ML estimates (not first-principles results)

* In0.875Al0.125As0.6875P0.3125/InxAl1−xP (x = 0.875) heterostructure, (001) orientation, at the in-plane lattice constant of In0.875Al0.125P: ML-HSE06 + SOC (remark: this method failed a lab check) electron barrier from the first layer into the second 0.32 eV
* In0.125Al0.6875Ga0.1875N/Al0.125In0.875Sb on AlN(0001): ML-HSE06 + SOC (remark: this method failed a lab check) electron barrier from the first layer into the second -0.85 eV
* InxAl1−xP (x = 0.5625)/In0.5625Al0.25Ga0.1875As0.8125P0.1875 heterostructure, (001) orientation, at the in-plane lattice constant of Al0.0625Ga0.9375As0.625Sb0.375: ML-HSE06 + SOC (remark: this method failed a lab check) electron barrier from the first layer into the second -0.37 eV
* AlAs1−xPx (x = 0.75)/Al0.75Ga0.25As0.6875Sb0.3125 heterostructure, (001) orientation, at the in-plane lattice constant of GaAs: ML-HSE06 + SOC (remark: this method failed a lab check) electron barrier from the first layer into the second 0.42 eV
* In0.8125Ga0.1875As/AlAs0.6875P0.1875Sb0.125 on In0.75Al0.25As(001): ML-HSE06 + SOC (remark: this method failed a lab check) electron barrier from the first layer into the second 0.70 eV
* In0.25Al0.3125Ga0.4375As/Hg0.375Zn0.1875Cd0.3125Mg0.125Se heterostructure, (001) orientation, at the in-plane lattice constant of InP: ML-HSE06 + SOC (remark: this method failed a lab check) electron barrier from the first layer into the second -0.67 eV
* Si/AlAs1−xPx (x = 0.25) heterostructure, (001) orientation, at the in-plane lattice constant of Al0.5Ga0.5As: ML-HSE06 + SOC (remark: this method failed a lab check) electron barrier from the first layer into the second 0.52 eV
* Ge/Si1−xGex (x = 0.53125) heterostructure, (110) orientation, at the in-plane lattice constant of Si: ML-HSE06 + SOC (remark: this method failed a lab check) electron barrier from the first layer into the second -0.03 eV